Machine-learning estimates, not calculations

| formula | method | remark | work of separation [J/m²] |
|---|---|---|---|
| Ia-3 Pr2O3(110) on Pnnm OsSb2(110) | estimated r2SCAN+rVV10 | - | 1 |
| Ca2ZnN2(110) on top of Ba2TiSi2O8(110) | estimated r2SCAN+rVV10 | - | 1.76 |
| NbTe4(100) on top of CdZnTe2(100) [zincblende (110)] | estimated r2SCAN+rVV10 | this method failed a lab check: work of separation | 0.34 |
| Fm-3m Cu(100) on Pm-3m Mg3NF3(100) | estimated r2SCAN+rVV10 | this method failed a lab check: work of separation | 1.17 |
| Ir3Si4(100) on top of LuRh2(100) | estimated r2SCAN+rVV10 | - | 4.05 |
| Cu(111) on top of MnO(100) | estimated r2SCAN+rVV10 | this method failed a lab check: work of separation | 1.31 |
| WO3(001) on top of Rb2TeCl6(100) | estimated r2SCAN+rVV10 | - | 0.19 |
| RuAl(110)/AlPO4(10−12) (berlinite type) stack | estimated r2SCAN+rVV10 | this method failed a lab check: a work of adhesion's change between two substrates | 0.92 |
| Ni3Se2(10-11) on top of BaCu2S2(100) | estimated r2SCAN+rVV10 | this method failed a lab check: work of separation | 0.94 |
| Pt(110) on top of Ag(110) | estimated r2SCAN+rVV10 | - | 3.81 |
| Cmcm ScGe(010) on Fm-3m GeTe(111) | estimated r2SCAN+rVV10 | this method failed a lab check: work of separation | 1.1 |
| CoSi2(110) on top of MgCl2(0001) | estimated r2SCAN+rVV10 | this method failed a lab check: work of separation | 0.26 |
| I41/amd Mo2N(101) on P63/mmc Hf(10-10) | estimated r2SCAN+rVV10 | - | 4.77 |
| Ba(110)/AlN(10−10) (wurtzite type) stack | estimated r2SCAN+rVV10 | this method failed its lab check | 1.58 |
| cubic ZnS(100) on top of CeO2(110) | estimated r2SCAN+rVV10 | - | 1.01 |
| Fm-3m SrS(100) on P-62m CaAgAs(10-10) | estimated r2SCAN+rVV10 | - | 0.8 |
| P63/mmc Mo2GaC(0001) on P4/nmm CuMnAs(001) | estimated r2SCAN+rVV10 | - | 4.41 |
| LuTaO4(010) on top of CaWO4(112) | estimated r2SCAN+rVV10 | - | 1.11 |
| Fm-3m HfN(100) on Fm-3m CsH(110) | estimated r2SCAN+rVV10 | this method failed a lab check: work of separation | 0.86 |
| Ti2AlN(0001) on top of Sr(10-11) | estimated r2SCAN+rVV10 | - | 1.98 |
| P-3m1 PdTe2(0001) on Pm-3m FeNi3(110) | estimated r2SCAN+rVV10 | - | 2.61 |
| YB2(10-11) on top of TlCl(110) | estimated r2SCAN+rVV10 | this method failed a lab check: work of separation | 1.07 |
| P4mm BaTiO3(110) on P-4m2 AlInP2(100) [zincblende (110)] | estimated r2SCAN+rVV10 | - | 1.75 |
| Fm-3m NbC(100) on P4/mmm CuAu(101) | estimated r2SCAN+rVV10 | - | 1.99 |